Estimates for ideal, clean interfaces

{"formula": "Pt(110) (Fm-3m)/Pr2O2Te(103) (I4/mmm) stack", "xc": "ML-r²SCAN+rVV10", "remark": "this method failed a lab check: work of separation", "ideal work of separation (W_sep) [J/m2]": 2.14}
{"formula": "Cr(110)/Ca-terminated CaSnO3(010) stack", "xc": "ML-r²SCAN+rVV10", "remark": "this method failed a lab check: a work of adhesion's change between two substrates", "separation work [J/m2]": 1.46}
{"formula": "Re(0001) (P63/mmc)/Nb5Si3(100) (I4/mcm) stack", "xc": "ML-r²SCAN+rVV10", "ideal work of separation (W_sep) [J/m2]": 4.59}
{"formula": "RuO2(110) (P42/mnm)/PtSn2(110) (Fm-3m) stack", "xc": "ML-r²SCAN+rVV10", "ideal work of separation (W_sep) [J/m2]": 1.62}
{"formula": "AlF3(10-14) (R-3c)/VFeSb(110) (F-43m) stack", "xc": "ML-r²SCAN+rVV10", "ideal work of separation (W_sep) [J/m2]": 0.58}
{"formula": "I4/mmm In(110) on P63/mmc Mg(0001)", "xc": "ML-r²SCAN+rVV10", "ideal work of separation (W_sep) [J/m2]": 1.11}
{"formula": "FePd(101) (P4/mmm)/Co2AlSi2(11-20) (P-3m1) stack", "xc": "ML-r²SCAN+rVV10", "ideal work of separation (W_sep) [J/m2]": 3.6}
{"formula": "LaPd3(111) (Pm-3m)/Sb(0001) (R-3m) stack", "xc": "ML-r²SCAN+rVV10", "ideal work of separation (W_sep) [J/m2]": 1.42}